{"compound": "Ba3La2Sn10Sr3Tb2", "space_group": "I-4m2", "method": "ML-DFT-r2SCAN", "bulk modulus [GPa]": 41.4}
{"compound": "Ag2In3La6Ni", "space_group": "C2", "method": "ML-DFT-r2SCAN", "bulk modulus [GPa]": 48.8}
{"compound": "CuGaSe2 (110) [I-42d]/TiS2 (0001) [P-3m1] heterojunction", "method": "ML-r2SCAN+rVV10 with HSE06 band edges", "valence offset (film less substrate) [eV]": -0.03}
{"compound": "YNi2 (110) [Fd-3m]/LiF (100) [Fm-3m]", "method": "ML-r2SCAN+rVV10 with HSE06 band edges", "remark": "this method failed a lab check", "electron barrier [eV]": 4.34}
{"compound": "Al11GaO24S2Sr8(101) slab", "space_group": "P-4", "method": "ML-DFT-r2SCAN", "surface energy [J/m2]": 1.25}
{"compound": "Ag", "space_group": "Pm-3n", "system": "dilute Cr solute", "method": "ML-DFT-r2SCAN", "heat of solution from its element [eV]": 0.84}
{"compound": "OsCd on HfO2", "method": "ML-DFT-r2SCAN", "remark": "a learned potential made the glass; this method failed a lab check", "effective work function [eV]": 3.83}
{"compound": "KHoS2 (0001) [R-3m]/Si3N4 (10-10) [P31c] heterojunction", "method": "ML-r2SCAN+rVV10 with HSE06 band edges", "remark": "4f levels left out", "valence offset (film less substrate) [eV]": 0.72}
{"compound": "CdPSbSn", "space_group": "Cc", "system": "Zr on the Sn site", "method": "ML-DFT-HSE06", "remark": "further charges may be stable", "transition level above valence band (+1/0) [eV]": 0.01}
{"compound": "In3O7Ru", "space_group": "Cmc2_1", "method": "ML-DFT-r2SCAN", "mean linear thermal expansion at 300 K [ppm/K]": 5.7}
{"compound": "face-centered cubic aluminum", "system": "dilute-limit Rh incorporation", "method": "ML-DFT-r2SCAN", "heat of solution from its element [eV]": -2.19}
{"compound": "VPt on Si(001)", "method": "ML-r2SCAN with HSE06 band edges", "remark": "this method failed a lab check", "electron barrier [eV]": 0.62}
{"compound": "Ca3In2Ir2NiPu", "space_group": "Pbcm", "method": "ML-DFT-r2SCAN", "predicted band gap [eV]": 0.00}
{"compound": "Ag5Ba2Er4KS6Se5", "space_group": "P-1", "method": "ML-DFT-r2SCAN", "hole mass [m_e]": 0.71}
{"compound": "crystalline Pt3W on amorphous ZrO2", "method": "ML-DFT-r2SCAN", "remark": "a learned potential made the glass", "unrelaxed work of separation [J/m²]": 2.52}
{"compound": "Ce3N4(01-18) slab", "space_group": "R-3m", "system": "from the bulk band edges", "method": "ML-DFT-r2SCAN", "ionization potential [eV]": 3.74}